Q: What does ML-HSE06 give for a H_i center in Sr2HfO4 [I4/mmm] (remark: further charges may be stable)?
A: The (+/0) charge transition level above the VBM is 3.72 eV.

Q: What does ML-r²SCAN with HSE06 band edges give for a W_Nb center in diniobium pentoxide [C2/c] (remark: further charges may be stable)?
A: The (+/0) charge transition level above the VBM is 3.56 eV.

Task: estimate the ML-HSE06 result for a Te_Sb center in Ca2AuSb [Fm-3m] (remark: further charges may be stable).
Answer: (+/0) charge transition level above the VBM 0.32 eV

Task: estimate the ML-HSE06 result for an In_Ag center in BaScAgSe3 [Cmcm] (remark: further charges may be stable).
Answer: (+/0) charge transition level above the VBM 1.24 eV

Q: What does ML-r²SCAN with HSE06 band edges give for a Ta_i center in yttrium orthotantalate [R3m] (remark: further charges may be stable)?
A: The (+/0) charge transition level above the VBM is 4.42 eV.

Q: What does ML-HSE06 give for a Sb_Ge center in magnesium metagermanate [Pnma] (remark: further charges may be stable)?
A: The (+/0) charge transition level above the VBM is 4.63 eV.

Q: What does ML-HSE06 give for a Fe_Ca center in calcium metastannate [I4/mcm] (remark: further charges may be stable)?
A: The (+/0) charge transition level above the VBM is 2.31 eV.

Task: estimate the ML-r²SCAN with HSE06 band edges result for a V_O center in M-fergusonite dysprosium orthotantalate (remark: further charges may be stable; 4f levels left out).
Answer: (+/0) charge transition level above the VBM 3.85 eV